These calculated values have been blurred a little, so none is exact

When the F_i defect and N at a site normally held by O on neighbouring sites in c-In2O3 is calculated with approximate HSE06 (remark: N_O–F_i(+3) can rearrange into a lower defect; N_O–F_i(+3) is lower with its parts further apart; N_O–F_i can rearrange into a lower defect; F_i can rearrange into a lower defect), the energy released by the reaction N_O(+4) + F_i(-1) → N_O–F_i(+3) is 0.88 eV. When a nearest-neighbor pair of a Li interstitial and Al replacing a Si atom in diamond cubic Si is calculated with approximate HSE06, the binding energy (positive if they attract) (between neutral defects) is 1.55 eV. When the Hf_In-V_Zn complex in InGaZnO4 (P2/m) (an ordered alloy) is calculated with approximate HSE06, the binding energy (Fermi level at the conduction band's bottom) is 0.67 eV. When a nearest-neighbor pair of an extra, interstitial H atom and a F_i interstitial in germanium is calculated with approximate HSE06, the binding energy for E_F pinned at the conduction band's bottom is 0.36 eV. We ran approximate HSE06 on Zn on Ga's site next to interstitial Li in beta-Ga2O3 and found that its binding energy (positive if they attract) (Zn_Ga(0) + Li_i(+1) → Zn_Ga–Li_i(+1)) is 0.38 eV. When the first-neighbour pair formed by the S_N substitutional defect and the N monovacancy in wurtzite AlN (P63mc) is calculated with approximate HSE06, the binding energy (positive if they attract) (between neutral defects) is 1.97 eV. We ran approximate HSE06 on a complex of a Mg atom occupying a Hf site and a Ta_Hf substitution in Hf0.5Zr0.5O2 in hafnia's polar orthorhombic form, with Hf and Zr in alternate (001) planes (remark: some electrons of Mg_Hf–Ta_Hf(-5) may be the host's own; Mg_Hf–Ta_Hf(-5) may not be converged; some electrons of Ta_Hf(-3) may be the host's own) and found that its complex binding energy for total charge -5 is -1.02 eV. We ran approximate HSE06 on substitutional iron on the gallium sublattice paired with a Sn_Ga substitution in hexagonal GaN and found that its binding energy at E_F = the conduction band's bottom is 0.4 eV. When a complex of Ga on the Cd site and a H interstitial in zinc-blende CdTe (F-43m) is calculated with approximate HSE06, the binding energy associated with Ga_Cd(+1) + H_i(-1) → Ga_Cd–H_i(0) is 0.84 eV. We ran approximate HSE06 on P on the Si sublattice immediately neighbouring B on the Si sublattice in alpha-quartz SiO2 and found that its binding energy (positive if they attract) (Fermi level at mid-gap) is 1.45 eV. We ran approximate HSE06 on interstitial H next to interstitial H in bixbyite Sc2O3 and found that its defect-pair binding energy for H_i(-1) + H_i(+1) → H_i–H_i(0) is 0.35 eV. We ran approximate HSE06 on an O_i interstitial beside Ge replacing an Y atom in cubic Y2O3 (Ia-3) (remark: Ge_Y–O_i(-1) is lower with its parts further apart) and found that its reaction energy gain for Ge_Y(+1) + O_i(-2) → Ge_Y–O_i(-1) is 0.42 eV. We ran approximate HSE06 on a complex of one Si atom in place of a host Ge atom and the Si_Ge substitutional defect at nearest-neighbour separation in rutile GeO2 and found that its binding energy evaluated at the valence band's top is -0.08 eV. We ran approximate HSE06 on a H atom at an interstitial site beside a H atom at an interstitial site in zircon, ZrSiO4 and found that its binding energy (positive if they attract) (between neutral defects) is 4 eV. We ran approximate HSE06 on Al on La's site next to N on O's site in hexagonal La2O3 (remark: N_O(+4) may not be converged) and found that its binding energy for Al_La(0) + N_O(+4) → Al_La–N_O(+4) is 1.57 eV. When the H_i-H_i complex in sphalerite ZnTe is calculated with approximate HSE06, the reaction energy gain for H_i(-1) + H_i(+1) → H_i–H_i(0) is 2.73 eV.